Surrogate-model predictions for real and hypothetical materials

With ML-DFT-r2SCAN, we obtain for amorphous SiO2/HfO2 with a mixed-oxide dipole layer (75% Lu, 25% Sm) (remark: a learned potential made the glass; this method failed a lab check; the HfO2 is largely crystalline) a threshold shift of -0.30 V.
Calculations on Rb2Cr2O11Se2 [#2] with ML-DFT-HSE06 yield a predicted band gap of 3.3 eV.
With ML-DFT-r2SCAN, we obtain for Hf2ZnAl5 [Pbam] a plasma frequency of 5.8 eV.
With ML-DFT-r2SCAN, we obtain for amorphous SiO2/HfO2 with a mixed-oxide dipole layer (50% Ho, 50% W) (remark: a learned potential made the glass; this method failed a lab check; the HfO2 is largely crystalline) a threshold shift of -0.19 V.